ML-r2SCAN+rVV10 gives Ru(0001) in contact with molybdenum disilicide-type MoSi2(110) (remark: this method failed a lab check) an equilibrium contact angle of 55 degrees.